Machine-learning estimates, not calculations

With ML-predicted r2SCAN+rVV10, we obtain for an AgMg(110) coating on rutile-type GeO2(100) (remark: this method failed a lab check: a work of adhesion's change between two substrates) a work of separation of 1.4 J/m^2.
Calculations on AlGaAs2(001) [P-4m2] [zincblende (100)] grown on SrSnO3(010) [Pnma] with ML-predicted r2SCAN+rVV10 yield a work of separation of 1.5 J/m^2.
With ML-predicted r2SCAN+rVV10, we obtain for Im-3m Cs(100) on Pnma AlO2H(100) (remark: this method failed a lab check: work of separation) a work of separation of 0.4 J/m^2.
With ML-predicted r2SCAN+rVV10, we obtain for Fm-3m Cu(100) on Pc Ag2ZnSiO4(010) (remark: this method failed a lab check: work of separation) a work of separation of 1.7 J/m^2.
Calculations on Fm-3m Rb2PtCl6(111) on Fm-3m Tl2PtCl6(111) with ML-predicted r2SCAN+rVV10 yield a work of separation of 0.3 J/m^2.
With ML-predicted r2SCAN+rVV10, we obtain for Pnma YCuS2(100) on Pmn21 Cu2MgSiS4(010) a work of separation of 0.8 J/m^2.
Calculations on Fm-3m Co(111) on P63/mmc MoS2(0001) with ML-predicted r2SCAN+rVV10 (remark: this method failed a lab check: work of separation) yield a work of separation of 1.3 J/m^2.
With ML-predicted r2SCAN+rVV10, we obtain for CaSO4(100) [Cmcm] grown on Ge(111) [Fd-3m] a work of separation of 0.4 J/m^2.